Estimates, from a fitted model

# ML-estimated bandgap [eV]
PbBrCl: 4.0
Ni0.95Mg0.05O: 3.8
BiBr0.9Cl0.1O: 2.7
Y5Sb2O12: 4.8
SrP2Ge: 1.6
Mg1.07Ga1.88Sc0.06O4: 5.4
AgCd2GaO4: 1.8
tetragonal Cu2.214Zn0.8789Mg0.0561Sn1.019Se4 (space group I-4, No. 82): 1.0
GaAgGe0.2Pt0.8S4: 1.7
Cs2Sr0.94Ca0.06N12: 4.8
Na0.85Cs0.15SmS2: 3.5
monoclinic AlBaBiS4 (space group C2/m, No. 12): 2.2
AlCuSb4Se8: 0.9
F8MnSr2: 3.7
LuSe3Tb: 1.6
CsInZn0.9Mg0.1Se3: 2.5
Cd2Se2SiTe2: 2.0
GeO4SrTl2: 3.2
CdNaP2Se6: 2.3
Ba3Ge0.92H2Si0.08: 0.8
Sr1.724H2.447Br0.98Cl0.02: 3.4
Lu2MnO6S: 3.8
I4KOTa: 1.7
orthorhombic Fe2GeSe4 (space group Pnma, No. 62): 0.57
AlHg2RbS4: 2.6
Rb3SbSe4: 2.1
TlGaS1.9O0.1: 2.7
orthorhombic C4H19Rb19Cd7P4O19 (space group Cmcm, No. 63): 2.6
Eu2CBr0.4N2Cl1.6: 2.7
Al0.36In0.64P: 2.2
Cs0.4K0.6Ti2F7: 5.3
In1.85Cu0.2Se2.8: 1.3